Estimates, from a fitted model

Table. ML-estimated band gap [eV].
Ga0.97Cd0.05Te0.03Sb0.95 is 0.72
BaAg₂HfSe₄ is 1.58
NbTl₃S₄ (I4̄3m) is 2.16
NaTe₁₁Lu₆Bi is 0.70
Ba₁.₃₈Sr₀.₆₂ZnWO₆ is 3.61
B₅.₉Pd₀.₁P is 3.16
YLuO3 is 5.89
VLi2Br3O11 is 2.85